Surrogate-model predictions

Task: estimate the surrogate r2SCAN+rVV10 result for P63/mmc Os(10-11) on P-62m CaAgAs(10-10) (remark: this method failed a lab check: work of separation).
Answer: work of separation 3 J/m²

Task: estimate the surrogate r2SCAN+rVV10 result for a Zr2InN(0001) (P6_3/mmc)/Ba3V2O8(0001) (R-3m) stack (remark: this method failed a lab check: work of separation).
Answer: work of separation 0.4 J/m²

Task: estimate the surrogate r2SCAN+rVV10 result for P6222 NbGe2(0001) on P42/mnm TaO2(100).
Answer: work of separation 1.5 J/m²

Task: estimate the surrogate r2SCAN+rVV10 result for a WB(001) (I4_1/amd)/VP(10-10) (P6_3/mmc) stack.
Answer: work of separation 3.9 J/m²

Q: What does surrogate r2SCAN+rVV10 give for a Ba2ZnAs2(010) (Ibam)/Mg2Sn(110) (Fm-3m) stack?
A: The work of separation is 0.7 J/m².

Q: What does surrogate r2SCAN+rVV10 give for a MoSi2(101) (I4/mmm)/RbO(011) (Immm) stack (remark: this method failed a lab check: work of separation)?
A: The work of separation is 0.6 J/m².

Task: estimate the surrogate r2SCAN+rVV10 result for Pm-3m LuPd(110) on Fd-3m C(110) (remark: this method failed a lab check: work of separation).
Answer: work of separation 3.7 J/m²

Task: estimate the surrogate r2SCAN+rVV10 result for a PdGa(100) (P2_13)/Ni2B(101) (I4/mcm) stack.
Answer: work of separation 3.2 J/m²

Q: What does surrogate r2SCAN+rVV10 give for Fd-3m YNi2(111) on P21/m PbTi3O7(001) (remark: this method failed a lab check: work of separation)?
A: The work of separation is 2.5 J/m².

Task: estimate the surrogate r2SCAN+rVV10 result for an AgCoO2(10-10) (P6_3/mmc)/PbS(110) (Fm-3m) stack.
Answer: work of separation 0.8 J/m²

Q: What does surrogate r2SCAN+rVV10 give for a Ta(100) (Im-3m)/PtSi(101) (Pnma) stack?
A: The work of separation is 4.2 J/m².

Q: What does surrogate r2SCAN+rVV10 give for an Y3Ge5(001) (Fdd2)/FePt(101) (P4/mmm) stack?
A: The work of separation is 2.5 J/m².

Q: What does surrogate r2SCAN+rVV10 give for an YAg(110) (Pm-3m)/Lu(10-11) (P6_3/mmc) stack?
A: The work of separation is 2.2 J/m².

Q: What does surrogate r2SCAN+rVV10 give for P6/mmm TaB2(0001) on R-3m B6As(0001) (remark: this method failed a lab check: work of separation)?
A: The work of separation is 4.8 J/m².

Task: estimate the surrogate r2SCAN+rVV10 result for P-3m1 Co2AlSi2(11-20) on P63/mmc TiSe(10-10).
Answer: work of separation 1.7 J/m²

Q: What does surrogate r2SCAN+rVV10 give for a Nb(110) (Im-3m)/Ti(0001) (P6_3/mmc) stack?
A: The work of separation is 4.4 J/m².

Q: What does surrogate r2SCAN+rVV10 give for a ZrS3(001) (P2_1/m)/GaN(11-20) (P6_3mc) stack?
A: The work of separation is 0.3 J/m².

Task: estimate the surrogate r2SCAN+rVV10 result for P4/mmm NbIr(110) on P63/mmc Zn(0001).
Answer: work of separation 3 J/m²

Task: estimate the surrogate r2SCAN+rVV10 result for a NiAl(110) (Pm-3m)/TaIrTe4(001) (Pmn2_1) stack.
Answer: work of separation 0.8 J/m²

Task: estimate the surrogate r2SCAN+rVV10 result for a Co2Si(100) (Pnma)/Si(110) (Fd-3m) stack (remark: this method failed a lab check: work of separation).
Answer: work of separation 4.4 J/m²

Q: What does surrogate r2SCAN+rVV10 give for a TbHg(110) (Pm-3m)/CaF2(110) (Fm-3m) stack (remark: this method failed a lab check: work of separation)?
A: The work of separation is 1.1 J/m².

Q: What does surrogate r2SCAN+rVV10 give for a Zr3Te(100) (I-4)/SrZnF4(001) (I4_1/a) stack (remark: this method failed a lab check: work of separation)?
A: The work of separation is 1.7 J/m².

Task: estimate the surrogate r2SCAN+rVV10 result for a LiTl(110) (Pm-3m)/Ni2Ge(100) (Pnma) stack.
Answer: work of separation 1.8 J/m²

Task: estimate the surrogate r2SCAN+rVV10 result for a CaCN2(01-12) (R-3m)/Lu2WO6(100) (P2/c) stack.
Answer: work of separation 1 J/m²

Task: estimate the surrogate r2SCAN+rVV10 result for a Po(100) (Pm-3m)/Ni3N(0001) (P6_322) stack.
Answer: work of separation 2.2 J/m²

Q: What does surrogate r2SCAN+rVV10 give for a HfS3(001) (P2_1/m)/SiO2(100) (I-42d) stack?
A: The work of separation is 0.7 J/m².

Task: estimate the surrogate r2SCAN+rVV10 result for a Cu3Al(001) (Pmmn)/ScPd3(110) (Pm-3m) stack.
Answer: work of separation 3.3 J/m²

Q: What does surrogate r2SCAN+rVV10 give for Rh(001) on NbN(001) (rock salt structure) (remark: this method has passed no lab check, and failed one on pairs that react)?
A: The work of separation is 3.7 J/m².

Task: estimate the surrogate r2SCAN+rVV10 result for a ZrTe(10-10) (P-6m2)/ScGe(010) (Cmcm) stack.
Answer: work of separation 1.4 J/m²

Task: estimate the surrogate r2SCAN+rVV10 result for an YSi2(001) (I4_1/amd)/PtSn(10-11) (P6_3/mmc) stack.
Answer: work of separation 2.8 J/m²

Task: estimate the surrogate r2SCAN+rVV10 result for an YGe3(010) (Cmcm)/PrHg(111) (Pm-3m) stack.
Answer: work of separation 2.4 J/m²

Q: What does surrogate r2SCAN+rVV10 give for P-4m2 Si3Ge(210) [diamond structure (310)] on I4mm Pb2ZrTiO6(100) [perovskite (110)]?
A: The work of separation is 2.1 J/m².